formula, method, remark, formation energy [eV per atom]
"glassy AlSiOxNy (Al:Si = 64:36, O:N = 90:10)", ML-r2SCAN meta-GGA, a learned potential made the glass, -2.8
amorphous Mn50Ti30Si20 oxide, ML-r2SCAN meta-GGA, a learned potential made the glass, -2.3
glassy Ga0.58Se0.42, ML-r²SCAN+D3, a learned potential made the glass, -0.5
amorphous Ga63La37 oxide, ML-r2SCAN meta-GGA, a learned potential made the glass, -2.8
glassy Si0.44Sb0.25Se0.31, ML-r²SCAN+D3, a learned potential made the glass, -0.1
glassy Ga0.13S0.87, ML-r²SCAN+D3, a learned potential made the glass, -0.1
glassy Sb0.25Se0.23S0.52, ML-r²SCAN+D3, a learned potential made the glass, -0.1
glassy Si0.5Ta0.31Mg0.12Al0.07O2, ML-r2SCAN meta-GGA, a learned potential made the glass, -2.9
amorphous Sb52Al39Sc9 oxide, ML-r2SCAN meta-GGA, a learned potential made the glass, -2.4
glassy Al0.57Mg0.27Si0.09Ti0.07O1.445, ML-r2SCAN meta-GGA, a learned potential made the glass, -3.1
glassy Sb0.31Te0.14S0.55, ML-r²SCAN+D3, a learned potential made the glass, -0.1
amorphous Ga17Si6Te59S18, ML-r²SCAN+D3, a learned potential made the glass, -0.2
glassy Ge0.11Si0.23Sb0.13Se0.1S0.43, ML-r²SCAN+D3, a learned potential made the glass, -0.4
glassy Al0.71Y0.21Si0.08O1.54, ML-r2SCAN meta-GGA, a learned potential made the glass, -3.3
glassy Sr0.56Ti0.3Si0.14O1.44, ML-r2SCAN meta-GGA, a learned potential made the glass, -3.2
glassy Ge0.24As0.18S0.58, ML-r²SCAN+D3, a learned potential made the glass, -0.2